These calculated values have been blurred a little, so none is exact.

The approximate HSE06 functional places the migration barrier for 3D percolation for Zr_i migration in SiC (F-43m, 3C, +4 charge state) (remark: In r2SCAN a form with the displaced host atom further from the guest, or the host further rearranged, lies up to 0.5 eV below the lowest compact form) at about 2.55 eV.
Note that the approximate r²SCAN (VASP, relaxed) segregation energy with respect to a bulk site for Ga for Si in plane 3 (site 2, with 1 Ge and 3 Si as neighbours) at a contact of amorphous Ti0.33(Si,Ge)0.67 on Si0.5Ge0.5, sample 4 is -0.58 eV.
Approximate r²SCAN+rVV10 | the PrMg(110)/chromium nitride (100) interface (remark: this method failed a lab check: work of separation) | work of separation | about 2.2 J/m^2
Property: electron Schottky barrier shift ΔφBn; system: Ga for Si in plane 2 (site 2, with 2 Ge and 2 Si as neighbours) at a contact of amorphous Ni0.50(Si,Ge)0.50 on Si0.5Ge0.5, sample 1; approximate r²SCAN (Ansatz, on VASP's structure, k points: 4) value: about 0.28 eV.
System: 1L MoSSe (Se side down)/ruthenium(0001); functional: approximate r²SCAN+rVV10; ideal work of separation (unrelaxed): about 1.7 J/m^2.
Within approximate r²SCAN, the highest TS energy among impurity hops for V_N-mediated S_N diffusion in BN (F-43m, zinc-blende, +2 charge state) comes to about 5.3 eV.
Note that the approximate r²SCAN binding energy ((C_O–Zn_Al)^2- formed from C_O^- + Zn_Al^-, energy released on pairing) for C on O's site next to Zn on Al's site in α-Al2O3 (R-3c) (remark: C_O–Zn_Al(-2) is lower with its parts further apart) is -0.46 eV.
The approximate HSE06 (Ansatz, on a learned potential's structure, coarse mesh) value of the segregation energy normalized by the number of defects for a Σ5(310) grain boundary in W with its tight atom taken out is about -3.8 eV.
Result for V_Au-mediated Ge_Au diffusion in Au (Fm-3m, fcc), approximate r²SCAN level, activation energy for diffusion: about 0.1 eV.
Approximate HSE06 predicts the binding energy ((Li_Al–H_i)^3- formed from Li_Al^2- + H_i^-, energy released on pairing) for a defect pair of the H interstitial and Li replacing Al (H_i–Li_Al) in 2H-AlN to be about -0.95 eV.
We consider a Σ5(310) grain boundary in Cu with S in hole 1 and S for its roomy atom, for which the approximate r²SCAN segregation energy normalized by the number of defects is -1.70 eV.
Going by approximate r²SCAN+rVV10 with HSE06 band edges, the valence band offset Ev(TiS3) − Ev(InGaAs2) for P21/m TiS3(001) on P-4m2 InGaAs2(100) [zincblende (110)] should be about -1.2 eV.
In approximate r²SCAN, the shift in band alignment of Al0.25Ga0.75N with respect to GaN associated with the Te-on-N substitutional defect at the interface of Al0.25Ga0.75N on (0001)-oriented GaN (2.85×10¹⁴ per cm²) is 0.15 eV.
Note that the approximate r²SCAN binding energy ((S_N–V_Ga)^+ formed from S_N^+ + V_Ga^0, energy released on pairing) for a defect pair of a Ga-site vacancy and S replacing N (VGa–SN) in wurtzite GaN (remark: S_N–v_Ga can rearrange into a lower defect) is 1.82 eV.
Entry for the Sb-on-N substitutional defect at the interface of Al0.25Ga0.75N on (0001)-oriented GaN (2.85×10¹⁴ per cm²): approximate HSE06 dopant energy at the interface relative to that in bulk Al0.25Ga0.75N = about -0.42 eV.
